Machine-learning estimates, not calculations

When P63/mcm Sc5Si3(0001) on P-3m1 CaI2(0001) is calculated with ML-predicted r²SCAN+rVV10 (remark: this method failed a lab check: work of separation), the work of separation is 0.43 J/m².

When the PdCu3(110) (Pm-3m)/Re(10-11) (P63/mmc) interface is calculated with ML-predicted r²SCAN+rVV10, the work of separation is 4.19 J/m².

When the CsPbCl3(110) (Pm-3m)/Cu2HgGeS4(001) (I-42m) interface is calculated with ML-predicted r²SCAN+rVV10, the work of separation is 0.29 J/m².

When the TiH2(112) (I4/mmm)/TaB2(10-11) (P6/mmm) interface is calculated with ML-predicted r²SCAN+rVV10, the work of separation is 2.48 J/m².

We ran ML-predicted r²SCAN+rVV10 on the CdSe(10-10) (P63mc)/RbI(100) (Fm-3m) interface and found that its work of separation is 0.26 J/m².

We ran ML-predicted r²SCAN+rVV10 on the VTc(100) (Pm-3m)/Mo3Ge(100) (Pm-3n) interface and found that its work of separation is 5.19 J/m².

When the AuSn4(010) (Ccce)/AgLaOS(001) (P4/nmm) interface is calculated with ML-predicted r²SCAN+rVV10 (remark: this method failed a lab check: work of separation), the work of separation is 1.23 J/m².

When the VB2(10-11) (P6/mmm)/PtCoO2(11-20) (R-3m) interface is calculated with ML-predicted r²SCAN+rVV10, the work of separation is 2.53 J/m².

When the Al(110) (Fm-3m)/SrZrO3(100) (Pm-3m) interface is calculated with ML-predicted r²SCAN+rVV10 (remark: this method failed a lab check: work of separation), the work of separation is 1.76 J/m².

We ran ML-predicted r²SCAN+rVV10 on Pm-3m PdCu3(110) on Cmcm ScGe(111) and found that its work of separation is 2.83 J/m².

When the BaO2(001) (I4/mmm)/La2TiO5(001) (Pnma) interface is calculated with ML-predicted r²SCAN+rVV10, the work of separation is 1.14 J/m².

When the ScB2(0001) (P6/mmm)/ZnTe(111)A (F-43m) interface is calculated with ML-predicted r²SCAN+rVV10 (remark: this method failed a lab check: work of separation), the work of separation is 1.83 J/m².

When the Cu3Au(100) (Pm-3m)/Zr5Al3C(10-10) (P63/mcm) interface is calculated with ML-predicted r²SCAN+rVV10, the work of separation is 3.61 J/m².

When the NbN(100) (Fm-3m)/WB(112) (I41/amd) interface is calculated with ML-predicted r²SCAN+rVV10, the work of separation is 3.34 J/m².

We ran ML-predicted r²SCAN+rVV10 on the Bi4Se3(0001) (R-3m)/NiB(111) (Cmcm) interface and found that its work of separation is 0.84 J/m².

We ran ML-predicted r²SCAN+rVV10 on the CoPt(100) (P4/mmm)/Y4C5(110) (Pbam) interface and found that its work of separation is 3.2 J/m².

When the LaRh(001) (Cmcm)/Ru5Si3(110) (Pbam) interface is calculated with ML-predicted r²SCAN+rVV10, the work of separation is 3.36 J/m².

When the SrNb4O6(001) (P4/mmm)/HfO2(111) (Fm-3m) interface is calculated with ML-predicted r²SCAN+rVV10 (remark: this method failed a lab check: work of separation), the work of separation is 1.44 J/m².

When the CoPt(001) (P4/mmm)/YIr2(111) (Fd-3m) interface is calculated with ML-predicted r²SCAN+rVV10, the work of separation is 3.86 J/m².

We ran ML-predicted r²SCAN+rVV10 on the SrNbO3(010) (Pnma)/LaMg(110) (Pm-3m) interface and found that its work of separation is 1.66 J/m².

When the ZrTe3(10-1) (P21/m)/TlBiS2(0001) (R-3m) interface is calculated with ML-predicted r²SCAN+rVV10 (remark: this method failed a lab check: work of separation), the work of separation is 0.31 J/m².

We ran ML-predicted r²SCAN+rVV10 on the Pt2Si(112) (I4/mmm)/MgCu2(110) (Fd-3m) interface and found that its work of separation is 3.32 J/m².

We ran ML-predicted r²SCAN+rVV10 on the TbZn(111) (Pm-3m)/MgBr2(0001) (P-3m1) interface (remark: this method failed a lab check: work of separation) and found that its work of separation is 0.74 J/m².

We ran ML-predicted r²SCAN+rVV10 on the W(100) (Im-3m)/LaSb(100) (Fm-3m) interface and found that its work of separation is 3.22 J/m².